These calculated values have been blurred a little, so none is exact

We ran approximate HSE06 on Al on the Hf site paired with a F_i interstitial in monoclinic HfO2 (remark: Al_Hf–F_i(0) can rearrange into a lower defect; Al_Hf–F_i can rearrange into a lower defect; the host may rearrange around F_i(0); F_i can rearrange into a lower defect) and found that its binding energy (positive if they attract) (between neutral defects) is 2.02 eV.